# Surrogate-model predictions for materials that may not exist

We ran ML-r2SCAN+rVV10 on KLaPSe$_{6}$S (No. 85) (absolute temperature 300 K) and found that its κ$_{lat}$ without phonon-isotope scattering is 0.5 W m-1 K-1.
When LiBTe2 (R-3m) is calculated with ML-r2SCAN+rVV10, the isotropic average of the lattice thermal conductivity tensor at 300 K without isotopic disorder (phonon Boltzmann equation, r2SCAN meta-GGA) is 1.5 W m-1 K-1.
When BaZnNiO3 (Pmmm) (at 300 K) is calculated with ML-r2SCAN, the κ$_{lat}$ without phonon-isotope scattering is 4 W m-1 K-1.
We ran ML-r2SCAN on Ba$_{2}$EuVO$_{6}$ (No. 15) (absolute temperature 300 K) and found that its κ$_{lat}$ without phonon-isotope scattering is 1.2 W m-1 K-1.